{"formula": "BePt7Bi2P2 (beryllium platinum bismuth phosphide)", "sg": "I4/mmm", "xc": "ML-r²SCAN", "real relative permittivity (n² − k²) at 633 nm": -6}
{"formula": "AlZn17NiIr5Pd2", "sg": "P63mc", "xc": "ML-r²SCAN", "spin polarization at E_F [%]": 0}